ML estimates for known or invented materials (not calculations):

[ML-r2SCAN] Cu₃Au₄ in R3̄m: ΔHf = 0.00 eV/atom
[ML-r2SCAN+rVV10] B₁₃As₃ in P1: ΔHf = -0.13 eV/atom
[ML-r2SCAN] KPb₂AlO₆ in R3: ΔHf = -1.63 eV/atom
[ML-r2SCAN] Y₂PdSi₃ in Cm: ΔHf = -0.87 eV/atom